crystal & symmetry & functional & result \\
\hline
Na$_{6}$I$_{5}$Br & C2/m & ML-r2SCAN+rVV10 and r2SCAN & intensity of the strongest infrared line 335 km/mol \\
Sr$_{3}$In(AcO$_{3}$)$_{3}$ & R-3 & ML-r²SCAN & total infrared absorption intensity 11071 km/mol \\
YIn$_{2}$Ga$_{3}$O$_{9}$ & P6$_{3}$cm & ML-r2SCANh, of the electrons alone, at long wavelengths & index of refraction (n) 2.0 \\
La2Ge8PdPt & I4/mmm & ML-r²SCAN & volume per atom 21 Å³/atom \\
P-62m Pd2Si(11-21) on R-3m LiCoO2(0001) & - & ML-r2SCAN+rVV10 & interface dipole potential step ΔV 2.7 eV \\
Pb2Se3 & C2/c & ML-r2SCAN+rVV10 and r2SCAN & highest polar LO phonon frequency 193 cm-1 \\
InVF$_{6}$ & R-3 & ML-r2SCAN+U & characteristic Debye temperature Θ 345 K \\
ScCu$_{3}$Ga$_{2}$ & C2/m & ML-r²SCAN & longitudinal sound velocity 5.0 km s⁻¹ \\